Provenance: each value below was estimated by a machine-learned model emulating the named method, and none was calculated or measured. Some random noise has been added.

For an extra Pd atom between lattice sites attached to a vacancy whose nearest neighbours include two As in germanium, the interstitial detachment energy (cost of moving the added interstitial far from the cluster, all species neutral) at the estimated DFT-HSE06 level of theory is about 3.2 eV.
The predicted binding energy of the added interstitial for the complex formed when W at an interstitial site joins a monovacancy with four Se substituted in its first shell in diamond cubic silicon (Fd-3m) (remark: all defects neutral), using estimated DFT-HSE06, is 0.3 eV.
The capture energy (drop in energy on adding one neutral interstitial to the neutral cluster) obtained with estimated DFT-HSE06 for the vacancy-centred SeV cluster in α-germanium after capturing a single Ti interstitial is about 2.8 eV.
The estimated DFT-HSE06 functional places the binding energy of the added interstitial for diamond-cubic germanium (#227) containing an extra Nb atom between lattice sites attached to a dopant-vacancy complex of composition CV (remark: all defects neutral) at 4.5 eV.
At the estimated DFT-HSE06 level, the complex binding energy for neutral pair from neutral constituents (positive if bound) for an Al–Hf defect pair (Al_i–Hf_Ge) in germanium is 2.69 eV.
Based on estimated DFT-HSE06, the complex binding energy for neutral pair from neutral constituents (positive if bound) for the silver–rhenium complex (AgGe–ReSi) in zinc-blende SiGe (F-43m, No. 216, long-range-ordered alloy) is estimated at 0.9 eV.
